compound  symmetry  theory  cV(298 K) [J g⁻¹ K⁻¹]
BaAl3(PO4)3  Imma  ML-r²SCAN+U  0.597
tetragonal YSc2Ru2  P4/mbm  ML-r2SCAN  0.308
tetragonal Ti5CuSb2  I4/mcm  ML-r2SCAN  0.340
monoclinic Si3SnGe4  C2/m  ML-r²SCAN+rVV10  0.357